Machine-learning estimates, not calculations

crystal, method, work of separation [J m-2]
C2/c Ba2ZnO3(001)/Pbam lead zirconate (001), ML-estimated r²SCAN+rVV10, 1.71
Pm-3m cesium chloride (100)/P4/nmm strontium hydride bromide (001), ML-estimated r²SCAN+rVV10, 0.39